Estimates, from a fitted model

# ML-estimated bandgap [eV]; ML-estimated incompressibility [GPa]
KSc₀.₂Y₀.₈S₂O₆ = 5.44 36.2
BeSiN₁.₉₇Ge₀.₀₃ = 6.32 240
R3̄m BaAl₂Se₄ = 4.09 31.2
TlAg₅Ge₂S₈ = 1.85 46.9
GaP₀.₉Sb₀.₁ = 1.95 83
Y₂MnGe₂S₆O = 2.39 70
LaC₃N₅ = 4.41 64
C2/c BaTi₂F₁₀ = 5.42 30.1